Estimates for ideal, clean interfaces

Within ML-predicted r²SCAN+rVV10, Pm-3m ScRh3(100) on Pnma NiGe(001) is found to have an ideal work of separation of 4.01 J/m^2.
Within ML-predicted r²SCAN+rVV10, the Ni₂B(110)/InI(010) interface (remark: this method failed a lab check: work of separation) is found to have an ideal work of separation of 1.7 J/m^2.
the cubic NbN(100)/Cu₃VSe₄(110) interface was studied in ML-predicted r²SCAN+rVV10 (remark: this method failed a lab check: work of separation), where its ideal work of separation equals 0.97 J/m^2.
Fm-3m SrO(100) on Pm-3m KMgH3(100) was studied in ML-predicted r²SCAN+rVV10, where its ideal work of separation equals 0.24 J/m^2.
the TaSi₂(101̄0)/SiGe(110) interface was studied in ML-predicted r²SCAN+rVV10 (remark: this method failed a lab check: work of separation), where its ideal work of separation equals 2.61 J/m^2.
I4/mcm Mo5Ge3(110) on Pnma BaSi2O5(100) was studied in ML-predicted r²SCAN+rVV10 (remark: this method failed a lab check: work of separation), where its ideal work of separation equals 0.39 J/m^2.
Within ML-predicted r²SCAN+rVV10, La(001) on AlPO4(10−12) (berlinite structure) (remark: this method failed a lab check: a work of adhesion's change between two substrates) is found to have an ideal work of separation of 1.27 J/m^2.
Within ML-predicted r²SCAN+rVV10, the CaH₂(100)/RbBr(100) interface is found to have an ideal work of separation of 0.27 J/m^2.
Within ML-predicted r²SCAN+rVV10, F-43m BeTe(110) on P4/nmm LaOBr(001) is found to have an ideal work of separation of 0.15 J/m^2.
Within ML-predicted r²SCAN+rVV10, Fm-3m Cs2TeBr6(111) on Fm-3m Li2S(111) is found to have an ideal work of separation of 0.25 J/m^2.
Within ML-predicted r²SCAN+rVV10, the CoPt(100)/Au(110) interface is found to have an ideal work of separation of 3.14 J/m^2.
Within ML-predicted r²SCAN+rVV10, P-3m1 SiTe2(0001) on Fd-3m Si(100) (remark: this method failed a lab check: work of separation) is found to have an ideal work of separation of 1.17 J/m^2.
Within ML-predicted r²SCAN+rVV10, the cubic ZrO₂(111)/B₆P(011̄2) interface is found to have an ideal work of separation of 1.94 J/m^2.
P4/mmm NbIr(100) on Pnma SrNbO3(010) was studied in ML-predicted r²SCAN+rVV10, where its ideal work of separation equals 3.5 J/m^2.
Within ML-predicted r²SCAN+rVV10, the SiGe(110)/cubic LaAlO₃(110) interface is found to have an ideal work of separation of 2.03 J/m^2.
the In(001)/TiS₃(101̄) interface was studied in ML-predicted r²SCAN+rVV10 (remark: this method failed a lab check: work of separation), where its ideal work of separation equals 0.54 J/m^2.